Estimated by a model fitted to DFT

- Tc(10-11) [P6$_3$/mmc]/Al$_2$TiO$_5$(010) [Cmcm]: estimated r2SCAN+rVV10 (remark: this method failed a lab check: work of separation) work of separation W$_{sep}$ 1.49 J/m2
- Pnma SrHfO3(010) on F-43m AlAs(100): estimated r2SCAN+rVV10 work of separation W$_{sep}$ 1.89 J/m2
- K$_3$OI(100) [Pm-3m]/Y$_2$MoO$_6$(010) [C2/c]: estimated r2SCAN+rVV10 work of separation W$_{sep}$ 1.55 J/m2
- Nb$_3$Al$_2$C(100) [P4$_1$32]/BaS$_3$(001) [P-42$_1$m]: estimated r2SCAN+rVV10 (remark: this method failed a lab check: work of separation) work of separation W$_{sep}$ 3.01 J/m2